Machine-learning estimates, not calculations

Q: What does ML-predicted r²SCAN+rVV10 give for R3̄m Ti₅Al₂C₃(0001) grown on I4/mmm WSi₂(110)?
A: The ideal work of separation (W_sep) is 4.83 J m⁻².

Q: What does ML-predicted r²SCAN+rVV10 give for Pm3̄m HoTl(100) grown on P3̄m1 Er₂O₂Se(011̄1) (remark: this method failed a lab check: work of separation)?
A: The ideal work of separation (W_sep) is 2 J m⁻².

Q: What does ML-predicted r²SCAN+rVV10 give for the C49-type TiSi₂(010)–Fe(110) interface (remark: this method has passed no lab check, and failed one on pairs that react)?
A: The separation work is 3.93 J m⁻².

Task: estimate the ML-predicted r²SCAN+rVV10 result for Fm-3m Rh(111) on Pm-3m SrTl(111).
Answer: ideal work of separation (W_sep) 2.81 J m⁻²

Q: What does ML-predicted r²SCAN+rVV10 give for P4̄2₁c Pd₄S(100) grown on I4̄ Ti₃Ge(101)?
A: The ideal work of separation (W_sep) is 4.56 J m⁻².

Q: What does ML-predicted r²SCAN+rVV10 give for I4₁/amd BaCu₂O₂(100) grown on P6₃/mmc K₃P(101̄0)?
A: The ideal work of separation (W_sep) is 0.85 J m⁻².

Q: What does ML-predicted r²SCAN+rVV10 give for Cu3Au(111) on PbF2(110) (fluorite structure) (remark: this method failed a lab check: a work of adhesion's change between two substrates)?
A: The separation work is 0.51 J m⁻².

Task: estimate the ML-predicted r²SCAN+rVV10 result for I41/amd WB(001) on P4/mbm RbAlF4(001) (remark: this method failed a lab check: work of separation).
Answer: ideal work of separation (W_sep) 0.22 J m⁻²

Q: What does ML-predicted r²SCAN+rVV10 give for P6̄m2 MoC(101̄0) grown on Pa3̄ PtAs₂(110) (remark: this method failed a lab check: work of separation)?
A: The ideal work of separation (W_sep) is 2.59 J m⁻².

Task: estimate the ML-predicted r²SCAN+rVV10 result for P6₃/mmc Ho(101̄0) grown on C2/m Lu₂Si₂O₇(110) (remark: this method failed a lab check: work of separation).
Answer: ideal work of separation (W_sep) 1.38 J m⁻²

Q: What does ML-predicted r²SCAN+rVV10 give for Pm3̄m VIr₃(100) grown on Pm3̄m Cu₃Au(100)?
A: The ideal work of separation (W_sep) is 5.61 J m⁻².

Task: estimate the ML-predicted r²SCAN+rVV10 result for Li(110) on SnO(001) (litharge structure) (remark: this method failed a lab check: a work of adhesion's change between two substrates).
Answer: separation work 0.66 J m⁻²

Task: estimate the ML-predicted r²SCAN+rVV10 result for P6₃/mmc AlTi₄N₃(0001) grown on R3̄m RbPrSe₂(0001) (remark: this method failed a lab check: work of separation).
Answer: ideal work of separation (W_sep) 0.55 J m⁻²

Q: What does ML-predicted r²SCAN+rVV10 give for the BaF₂(110)–AgMg(110) interface (remark: this method failed a lab check: a work of adhesion's change between two substrates)?
A: The separation work is 0.7 J m⁻².

Task: estimate the ML-predicted r²SCAN+rVV10 result for P4/mmm NbIr(100) grown on R3̄c AlF₃(112̄0) (remark: this method failed a lab check: work of separation).
Answer: ideal work of separation (W_sep) 1.04 J m⁻²

Task: estimate the ML-predicted r²SCAN+rVV10 result for Pnma Sb₂S₃(101) grown on Cmcm La₃TaO₇(001).
Answer: ideal work of separation (W_sep) 0.6 J m⁻²

Q: What does ML-predicted r²SCAN+rVV10 give for I4/m Ti₅Se₄(100) grown on Pn3̄m Ag₂O(110) (remark: this method failed a lab check: work of separation)?
A: The ideal work of separation (W_sep) is 1.93 J m⁻².

Q: What does ML-predicted r²SCAN+rVV10 give for F4̄3m TmNiSb(110) grown on P6₃mc BeO(112̄0)?
A: The ideal work of separation (W_sep) is 0.77 J m⁻².

Task: estimate the ML-predicted r²SCAN+rVV10 result for the W₂B(101)–Cd(0001) interface (remark: this method has passed no lab check, and failed one on pairs that react).
Answer: separation work 2.45 J m⁻²

Task: estimate the ML-predicted r²SCAN+rVV10 result for Pm3̄m TmIn₃(110) grown on R3̄m KErTe₂(101̄4) (remark: this method failed a lab check: work of separation).
Answer: ideal work of separation (W_sep) 0.91 J m⁻²

Q: What does ML-predicted r²SCAN+rVV10 give for the TiC(110)–Al(001) interface (remark: this method has passed no lab check, and failed one on pairs that react)?
A: The separation work is 3.73 J m⁻².

Task: estimate the ML-predicted r²SCAN+rVV10 result for I4/mcm Pt₃Ge(101) grown on Fm3̄m Co₂MnGa(110).
Answer: ideal work of separation (W_sep) 3.73 J m⁻²

Q: What does ML-predicted r²SCAN+rVV10 give for I4/mmm CaO₂(001) grown on Pnnm CaBr₂(110)?
A: The ideal work of separation (W_sep) is 0.23 J m⁻².

Q: What does ML-predicted r²SCAN+rVV10 give for P3̄m1 ZrTe₂(0001) grown on P2₁/m NbSe₃(101̄)?
A: The ideal work of separation (W_sep) is 0.26 J m⁻².